According to ML-r2SCAN meta-GGA, Y10Al2Co5Ni5 (P-1) has a ρλ of 35.3 ×10⁻¹⁶ Ω m².
According to ML-r2SCAN meta-GGA, rhombohedral Ga3WCr4 (R-3m) has a ρλ of 28.9 ×10⁻¹⁶ Ω m².
According to ML-r2SCAN meta-GGA, orthorhombic Pd3InGe2 (Ibam) has a ρλ of 15.4 ×10⁻¹⁶ Ω m².
At the ML-r2SCAN meta-GGA level, Ba4CuNi8SbTe2 (Cm) shows a ρλ of 30.7 ×10⁻¹⁶ Ω m².
According to ML-r2SCAN meta-GGA, orthorhombic ordered Ba0.1875Sr0.8125 (Amm2) has a ρλ of 63.4 ×10⁻¹⁶ Ω m².
At the ML-r2SCAN meta-GGA level, monoclinic Mn3Ga15Fe3Rh2Au2 (C2/m) shows a ρλ of 27.8 ×10⁻¹⁶ Ω m².
According to ML-r2SCAN meta-GGA, Hf2Ru3Ga (P4/mmm) has a ρλ of 15.1 ×10⁻¹⁶ Ω m².
At the ML-r2SCAN meta-GGA level, HoMg3 (P63/mmc) shows a ρλ of 16.4 ×10⁻¹⁶ Ω m².
At the ML-r2SCAN meta-GGA level, orthorhombic ordered Nb5Ga1.5In1.5 (Fmm2) shows a ρλ of 20.2 ×10⁻¹⁶ Ω m².
At the ML-r2SCAN meta-GGA level, Ba2Pd6SnIn (R-3) shows a ρλ of 29.4 ×10⁻¹⁶ Ω m².
According to ML-r2SCAN meta-GGA, tetragonal Ti2Ag4GaSn3 (P-4m2) has a ρλ of 28.8 ×10⁻¹⁶ Ω m².
According to ML-r2SCAN meta-GGA, tetragonal Mn2Pt9Ag (P4/mmm) has a ρλ of 9.7 ×10⁻¹⁶ Ω m².
According to ML-r2SCAN meta-GGA, orthorhombic V8IrRh3W4 (Pmmn) has a ρλ of 13.1 ×10⁻¹⁶ Ω m².
At the ML-r2SCAN meta-GGA level, Sr3Zn8Al3 (Immm) shows a ρλ of 18.3 ×10⁻¹⁶ Ω m².
At the ML-r2SCAN meta-GGA level, tetragonal Ni2PdGe2 (P4/nmm) shows a ρλ of 16.3 ×10⁻¹⁶ Ω m².
According to ML-r2SCAN meta-GGA, cubic LiMn5Se8 (F-43m) has a ρλ of 45.5 ×10⁻¹⁶ Ω m².
According to ML-r2SCAN meta-GGA, monoclinic Ba6Ir3Ge5 (Cm) has a ρλ of 40.5 ×10⁻¹⁶ Ω m².
According to ML-r2SCAN meta-GGA, tetragonal BaPtPdGe2 (P4/nmm) has a ρλ of 15.2 ×10⁻¹⁶ Ω m².
At the ML-r2SCAN meta-GGA level, tetragonal Cu2SbGe (P4/mmm) shows a ρλ of 7.7 ×10⁻¹⁶ Ω m².
At the ML-r2SCAN meta-GGA level, hexagonal BaCa11 (P6/mmm) shows a ρλ of 32.2 ×10⁻¹⁶ Ω m².
At the ML-r2SCAN meta-GGA level, orthorhombic La2Au5Al5 (Pmmm) shows a ρλ of 15.7 ×10⁻¹⁶ Ω m².
At the ML-r2SCAN meta-GGA level, monoclinic La8Ni2In (C2/m) shows a ρλ of 26.2 ×10⁻¹⁶ Ω m².
At the ML-r2SCAN meta-GGA level, monoclinic InCo7Sb4P4 (P2/m) shows a ρλ of 23.6 ×10⁻¹⁶ Ω m².
According to ML-r2SCAN meta-GGA, orthorhombic Ba3Al2SnGe (Imm2) has a ρλ of 51.2 ×10⁻¹⁶ Ω m².
According to ML-r2SCAN meta-GGA, hexagonal La4Pd9Al13 (P-6m2) has a ρλ of 20.4 ×10⁻¹⁶ Ω m².
According to ML-r2SCAN meta-GGA, cubic BaSn4Ir3Au7 (F-43m) has a ρλ of 24.9 ×10⁻¹⁶ Ω m².
At the ML-r2SCAN meta-GGA level, triclinic Ti4TaIn (P-1) shows a ρλ of 26.1 ×10⁻¹⁶ Ω m².
At the ML-r2SCAN meta-GGA level, Ti2SnGeW3 (Imm2) shows a ρλ of 19.9 ×10⁻¹⁶ Ω m².
According to ML-r2SCAN+rVV10, monoclinic AgAsS (C2/m) has a ρλ of 121 ×10⁻¹⁶ Ω m².
According to ML-r2SCAN meta-GGA, hexagonal Pr10Tm5Ir9 (P6/mmm) has a ρλ of 33.1 ×10⁻¹⁶ Ω m².
According to ML-r2SCAN meta-GGA, cubic V7Rh (Im-3m) has a ρλ of 6.8 ×10⁻¹⁶ Ω m².
According to ML-r2SCAN meta-GGA, rhombohedral CaAc3Al14Cu (R3m) has a ρλ of 24.8 ×10⁻¹⁶ Ω m².